Formula & Theory & Remark & Formation energy per atom (ΔE$_{f}$) [eV/atom] \\
\hline
amorphous AsSbS (atomic ratio As:Sb:S = 38:14:48) & ML-r²SCAN+D3 & a learned potential made the glass & -0.07 \\
amorphous SiAsSe (atomic ratio Si:As:Se = 9:41:50) & ML-r²SCAN+D3 & a learned potential made the glass & -0.09 \\